Estimated by a model fitted to DFT

Q: What does ML-HSE06 give for Li on Hf's site next to Y on Hf's site in Hf0.5Zr0.5O2 in hafnia's polar orthorhombic form, with Hf and Zr in alternate (001) planes (remark: shallow levels aren't counted)?
A: The position of the -2/-4 level above the VBM is 1.93 eV.

Task: estimate the ML-predicted HSE06 result for the Au-on-Si substitution with an interstitial Cl atom as its nearest neighbour in c-Si.
Answer: binding energy (positive if they attract) (between neutral defects) 1.64 eV

Task: estimate the ML-predicted HSE06 result for the Fe_Al-Ge_Al pair in α-Al2O3 (space group R-3c) (remark: shallow levels aren't counted).
Answer: (+3/+2) level measured from the valence band maximum 0.03 eV

Q: What does estimated HSE06 give for a nearest-neighbor pair of B substituting for Ga and As replacing an O atom in β-Ga2O3?
A: The complex binding energy, As_O(+3) + B_Ga(0) → As_O–B_Ga(+3) is 1.71 eV.

Task: estimate the estimated DFT-HSE06 result for a substitutional Cl impurity at the Te site adjacent to a vanadium interstitial in CdTe (remark: shallow levels aren't counted).
Answer: transition level above valence band (+2/+1) 1.05 eV

Q: What does ML-estimated HSE06 give for a complex of S substituting for C and a Cu interstitial in 4H-SiC?
A: The reaction energy gain for S_C(+2) + Cu_i(+1) → S_C–Cu_i(+3) is -0.88 eV.

Task: estimate the ML-predicted HSE06 result for Re at a site normally held by W as a nearest neighbour of the N_i defect in 2H-WS2 (remark: shallow levels aren't counted).
Answer: +1/0 charge-state transition energy above the VBM 0.25 eV

Task: estimate the ML-estimated HSE06 result for a Fe atom at an interstitial site beside Cd at a Ge site in rutile GeO2 (space group P42/mnm) (remark: shallow levels aren't counted).
Answer: transition level for +1/0 relative to the VBM 1.58 eV

Q: What does ML-estimated HSE06 give for the B_Hf-Sn_Hf pair in monoclinic HfO2 (space group P21/c)?
A: The reaction energy gain for B_Hf(-1) + Sn_Hf(0) → B_Hf–Sn_Hf(-1) is 0.27 eV.

Task: estimate the surrogate HSE06 result for the Hf_Si-H_i complex in sinoite (Si2N2O) (remark: shallow levels aren't counted).
Answer: -1/-3 level relative to the VBM 6.61 eV

Task: estimate the estimated HSE06 result for vacancy-assisted Sr on B sites (with V_B) [-4] in BN (zinc-blende).
Answer: kinetic barrier to long-range diffusion 3.68 eV

Task: estimate the ML-estimated HSE06 result for a complex of Re substituting for Zn and an extra, interstitial F atom in cubic ZnSe (remark: shallow levels aren't counted).
Answer: ε(+1/0) above the valence band maximum 0.76 eV

Q: What does ML-predicted HSE06 give for interstitial Be with an extra Cr atom between lattice sites as its nearest neighbour in hexagonal GaN?
A: The equilibrium binding energy at the conduction band's bottom is 1.03 eV.

Task: estimate the ML-predicted HSE06 result for Lu on Si's site next to a vacancy of N in beta-Si3N4 (space group P63/m) (remark: shallow levels aren't counted).
Answer: transition level above valence band (+2/0) 1.22 eV

Q: What does ML-HSE06 give for Cu at a site normally held by Zn as a nearest neighbour of the Be interstitial in wurtzite ZnO (space group P63mc)?
A: The binding energy (positive if they attract) (between neutral defects) is 1.59 eV.

Task: estimate the surrogate HSE06 result for Sn replacing an In atom paired with an extra, interstitial Na atom in bixbyite In2O3.
Answer: binding energy of the pair in charge state +2 -0.34 eV

Q: What does estimated HSE06 give for the Li_Ti-H_i complex in anatase TiO2?
A: The reaction energy gain for Li_Ti(+1) + H_i(+1) → Li_Ti–H_i(+2) is 0.33 eV.

Q: What does surrogate HSE06 give for a nearest-neighbor pair of Hf at a Si site and B replacing a Si atom in α-quartz SiO2 (remark: shallow levels aren't counted)?
A: The +1/0 level relative to the VBM is 0.33 eV.

Task: estimate the ML-HSE06 result for the N vacancy as a nearest neighbour of the As_N substitutional defect in wurtzite AlN (space group P63mc).
Answer: binding energy evaluated at the valence band's top -1.37 eV

Task: estimate the ML-estimated HSE06 result for Zn at a site normally held by Sn in the first coordination shell of Mg substituting for Sn in rutile SnO2 (remark: shallow levels aren't counted).
Answer: -1/-2 ionization level above the VBM 1.53 eV

Q: What does ML-HSE06 give for substitutional Ge on the Ga sublattice next to W replacing a Ga atom in 3C-GaP (remark: shallow levels aren't counted)?
A: The depth of the +3/+2 level below the CBM is 2.03 eV.

Q: What does surrogate HSE06 give for In in interstitial configuration in charge state +1 in SnO (space group P4/nmm) (tetragonal)?
A: The migration barrier is 0.79 eV.

Task: estimate the ML-estimated r2SCAN result for vacancy-mediated W_Ga (V_Ga partner) [0] in GaAs (zinc-blende).
Answer: long-range migration barrier 2.27 eV

Q: What does ML-predicted HSE06 give for a complex of a Ge atom occupying a Ca site and an extra, interstitial Mn atom in fluorite CaF2 (remark: shallow levels aren't counted)?
A: The transition level above valence band (+3/+2) is 4.09 eV.